Surrogate-model predictions for possibly hypothetical materials

When tetragonal InPd2Zr2Sb (110) (space group I-42d) (from the bulk band edges) is calculated with ML-r2SCAN, the ionization energy is 4.3 eV.
We ran ML-r2SCAN on monoclinic Sc2Se2O10Mg (001) (space group P21/c) (from the bulk band edges) and found that its ionization energy is 8.1 eV.
When orthorhombic ordered AgSe0.5S1.5 (010) (space group Cmc21) (from the bulk band edges) is calculated with ML-HSE06, the ionization energy is 6.1 eV.
When monoclinic W12MnY11O48 (001) (space group P2/m) (from the bulk band edges) is calculated with ML-r2SCAN+U, the ionization energy is 4.8 eV.
We ran ML-r2SCAN on monoclinic Al2Ba2O5 (10-1) (space group P21/m) (from the bulk band edges) and found that its ionization energy is 4.4 eV.
When the (10-10) surface of Tb2O3 (space group P-3m1) (from the bulk band edges) is calculated with ML-r2SCAN (remark: 4f levels left out), the ionization energy is 5.4 eV.
When hexagonal AgLa3SiSe7 (11-20) (space group P63) (from the bulk band edges) is calculated with ML-r2SCAN, the ionization energy is 4.6 eV.
When orthorhombic ordered Mg0.8Cd0.15Hg0.05Te (031) (space group F222) (from the bulk band edges) is calculated with ML-HSE06, the ionization energy is 6.1 eV.
We ran ML-HSE06 on monoclinic Bi4InV5O20 (31-1) (space group Cc) (from the bulk band edges) and found that its ionization energy is 8.1 eV.
When the (0001) surface of BaV6Co3Bi2O24 (space group R3) (from the bulk band edges) is calculated with ML-HSE06, the ionization energy is 6.9 eV.
When the (11-20) surface of Ca3YFeO6 (space group R-3c) (from the bulk band edges) is calculated with ML-r2SCAN+U, the ionization energy is 4.0 eV.
We ran ML-r2SCAN+U on monoclinic WSrF5 (31-2) (space group C2/c) (from the bulk band edges) and found that its ionization energy is 5.1 eV.